Machine-learning estimates, not calculations

* o-HfO2 (Pca21, orthorhombic), Be–W defect pair (Be_Hf–W_Hf): ML-estimated HSE06 (remark: shallow levels aren't counted) (6-/5-) charge transition level below the CBM 0.44 eV
* monoclinic ZrO2 (P21/c, monoclinic), Ba–Fe defect pair (Ba_Zr–Fe_Zr): ML-HSE06 (remark: shallow levels aren't counted) (2-/-) charge transition level below the CBM 3.17 eV